Machine-learning estimates for materials that may not exist (not calculations):

Calculations on orthorhombic HfCu2Na2S4 (Pnma) (temperature: 300) with ML-r2SCAN+rVV10 yield an isotope-pure κ_ph at T = 300 K, averaged over directions (BTE, r2SCAN) of 1.08 W/(m·K). With ML-r2SCAN+rVV10, we obtain for orthorhombic CsCuO (110) on an orthorhombic InGaN2 (110) [wurtzite (10-10)] substrate (remark: this method failed a lab check) an interfacial work of separation of 0.62 J/m2. With ML-r2SCAN with HSE06 band edges, we obtain for substitutional Mg on the B site in triclinic Ga4Al9B3Sb12P4 (P-1) (growth conditions giving the lowest defect formation energy) (remark: further charges may be stable) a formation energy with the Fermi level at midgap of 1.38 eV. Calculations on ScAl3/Ga2AsSb (110) with ML-r2SCAN with HSE06 band edges (remark: this method failed a lab check) yield a Schottky barrier to the conduction band of 0.04 eV.